# Output of a DFT surrogate for possibly hypothetical materials

ML-r2SCAN gives NbPt3Si2 in P4/mmm a reflectance (dip in reflectance) of 47.3 %.